These calculated values have been blurred a little, so none is exact

approximate HSE06 run on polar orthorhombic HfO2 (space group Pca21), Si_Hf–C_O pair (remark: the host may rearrange around C_O–Si_Hf(+6); C_O–Si_Hf(+6) may not be converged) finished: (6+/4+) thermodynamic transition level above the valence band edge = 2.05 eV